Surrogate-model predictions

monoclinic HfO2 (P2_1/c, No. 14), pair made of a Se dopant on an O site and a Sr dopant on a Hf site by ML-predicted HSE06 => E_bind for (Se_O-Sr_Hf)⁰ from Se_O⁺² + Sr_Hf⁻² (> 0 is attractive) 1.71 eV
wurtzite GaN (P63mc), Li on Ga's site next to Nb on Ga's site by estimated HSE06 => E_bind for (Li_Ga-Nb_Ga)⁻¹ from Li_Ga⁻² + Nb_Ga⁺¹ (> 0 is attractive) 1.31 eV
alpha-Al2O3 (R-3c), La on Al's site next to P on Al's site by estimated HSE06 => E_bind for (La_Al-P_Al)⁰ from La_Al⁰ + P_Al⁰ (> 0 is attractive) 0.51 eV
4H-SiC (P6_3mc, No. 186), pair made of a Be dopant on a Si site and a Zn dopant on a C site by ML-estimated HSE06 => E_bind for (Be_Si-Zn_C)⁻³ from Be_Si⁻² + Zn_C⁻¹ (> 0 is attractive) -0.19 eV